Compound; Symmetry; System; Functional; Remark; Result
CsPd2As2 (cesium palladium arsenide); I4/mmm; (114) surface; ML-r2SCAN meta-GGA; -; surface energy per unit area 0.40 J m-2
Zr-Hf-Ga compound ZrHf2Ga4; I4/mmm; (105) surface; ML-r2SCAN meta-GGA; -; vacuum work function 4.09 eV
amorphous La2O3-doped SiO2 (7.5 mol% La2O3); -; -; ML-r2SCAN meta-GGA; a learned potential made the glass; formation energy -3.03 eV per atom
Cd(0001) on BN(110) (zinc blende structure); -; -; ML-r2SCAN+rVV10 with HSE06 band edges; -; n-type Schottky barrier 1.84 eV
amorphous Lu48Ti41Ni11 oxide; -; -; ML-r2SCAN meta-GGA; a learned potential made the glass; static k value 19.6
amorphous In49Zr26As13Se12; -; -; ML-r2SCAN meta-GGA; a learned potential made the glass; static k value 23.1
Y-Pd-Cu-Ga compound Y2Pd3CuGa4; P-4m2; -; ML-r2SCAN meta-GGA; -; predicted bandgap energy 0.00 eV
amorphous HfSiO4 with a largely disordered PbRu metal gate; -; -; ML-r2SCAN meta-GGA; a learned potential made the glass; unrelaxed W_sep 0.30 J m-2
Pt3Sn(111)/rock salt-structured NaCl(110); -; -; ML-r2SCAN+rVV10 with HSE06 band edges; -; n-type Schottky barrier 3.39 eV
WB2–InAlAs2(110) interface; -; -; ML-r2SCAN with HSE06 band edges; this method failed a lab check; n-type Schottky barrier 0.32 eV
TbRhSb2; P4/nmm; -; ML-r2SCAN meta-GGA; -; heat of formation -0.89 eV per atom
AsSe2; C2/m; O on Se's site; ML-r2SCAN+rVV10 with HSE06 band edges; further charges may be stable; trap level E_t − E_v (+/0) 0.04 eV